# Estimates from a network trained on simulations for possibly hypothetical materials

BaPt2ZnIn (space group I-4m2) / ML-r²SCAN+D4 / elastic shear modulus: 21.1 GPa
PaO2 (space group C2/m), (001) slab / ML-r²SCAN / WF: 2.81 eV
Fm-3m CsF(100) on Fm-3m HfO2(110) / ML-r²SCAN+rVV10 (remark: this method failed a lab check) / ideal work of separation (W_sep): 0.99 J m-2
TiAl(101)/Nb-terminated NbB2(0001) / ML-r²SCAN+rVV10 (remark: this method failed a lab check) / separation work: 4.55 J m-2
a-B-Mg-Si-O (cation ratio B:Mg:Si = 71:21:8) / ML-r²SCAN+rVV10 (remark: a learned potential made the glass) / elastic modulus (E): 50.9 GPa
ZrTi3N (space group Cmcm), (100) slab / ML-r²SCAN / surface energy γ: 2.04 J m-2
a-Ta21.7Sc11.2O59N8 / ML-r²SCAN (remark: a learned potential made the glass) / formation energy: -2.81 eV/atom
amorphous SiO2/HfO2 with a mixed-oxide dipole layer (75% Ta, 25% Nb) / ML-r²SCAN (remark: a learned potential made the glass; this method failed a lab check; the HfO2 is largely crystalline) / threshold voltage shift: -0.207 V
Fd-3m Pd13Te3(100) on P6/mmm TaB2(10-11) / ML-r²SCAN+rVV10 (remark: this method failed a lab check) / ideal work of separation (W_sep): 3.16 J m-2
K3TeO(SeH)Se3 (space group Pmn2_1) / ML-HSE06 / estimated energy band gap: 2.27 eV
Mg(OLi)2 (space group P2_12_12_1), neutral Va_Li, Li-rich chemical potentials / ML-r²SCAN / defect formation energy: 4.38 eV
SiGe3 covered by a-Ti0.8Hf0.2O2 / ML-r²SCAN with hybrid band edges (remark: a learned potential made the glass; this method failed a lab check) / ΔEc (Ti0.8Hf0.2O2 relative to SiGe3): 0.88 eV
Ga0.875In0.125As/Al0.4375In0.5625P heterojunction, coherently strained to (001)-oriented GaP0.1875Sb0.8125 / ML-HSE06+SOC (remark: this method failed a lab check) / band offset CBM(In0.5625Al0.4375P) − CBM(In0.125Ga0.875As): 0.63 eV
Mg3ZnO4 (space group P4/mmm), Cl on O's site / ML-HSE06 (remark: further charges may be stable) / (+1/0) charge transition level above the VBM: 4.55 eV
Ti4Pd3Pt (space group Pmmm), platinum–titanium anti-site defect pair, charge: 0 / ML-r²SCAN / formation energy of a pair of neighbouring anti-site defects: 0.78 eV
PbBiCrCl6 (space group P312) / ML-r²SCAN+U+rVV10 / estimated energy band gap: 2.07 eV
Al0.125Ga0.875P0.5Sb0.5/GaP0.25As0.75 heterojunction, coherently strained to (110)-oriented Ge / ML-HSE06+SOC (remark: this method failed a lab check) / band offset CBM(GaAs0.75P0.25) − CBM(Al0.125Ga0.875P0.5Sb0.5): -0.03 eV
Ir2Si3Se3 (space group R-3) / ML-HSE06 / estimated energy band gap: 1.61 eV
LiCdPb (space group P-31m) / ML-PBEsol / bulk modulus B: 38.4 GPa
largely disordered PbTa on amorphous Al2O3 / ML-r²SCAN (remark: a learned potential made the glass; this method failed a lab check) / gate electrode EWF: 4.16 eV
NaCeGdCl6 (space group P42/m) / ML-r²SCAN+U+rVV10 and HSE06 / ε∞: 3.12
LaNiCuGe2 (space group P4/nmm) / ML-r²SCAN / free-carrier plasma frequency: 4.71 eV
NaGa3AsO9 (space group P-1) / ML-r²SCAN (remark: without LO-TO splitting) / top zone-centre optical mode: 1005 cm-1
a-Si-Ti-Mg-O (cation ratio Si:Ti:Mg = 70:24:6) / ML-HSE06 (remark: a learned potential made the glass) / estimated energy gap including band tails: 4.57 eV